A fitted model's guesses for materials that may not exist (not simulated directly):

With ML-r²SCAN+rVV10, we obtain for Mg (0001) on top of YF₃ (111) a spacing of 1.7 Å.
Calculations on W (110) on top of quartz-structured GeO₂ (0001) with ML-r²SCAN+rVV10 yield a spacing of 2.2 Å.
With ML-r²SCAN+rVV10, we obtain for CuZn (110) on top of RuB₂ (210) a spacing of 1.2 Å.
Calculations on Al₃Sc (111) on top of Li₂O (111) with ML-r²SCAN+rVV10 yield a spacing of 2.5 Å.
Calculations on Au(001) on GaPO4(01−12) (berlinite structure) with ML-r²SCAN+rVV10 yield a spacing of 2.1 Å.
Calculations on Mo (110) on top of Y-terminated YB₂ (0001) with ML-r²SCAN+rVV10 yield a spacing of 2.7 Å.
With ML-r²SCAN+rVV10, we obtain for Al (111) on top of V₂C (111) a spacing of 1.4 Å.
Calculations on Zn (0001) on top of corundum-structured Ga₂O₃ (01−12) with ML-r²SCAN+rVV10 yield a spacing of 2.2 Å.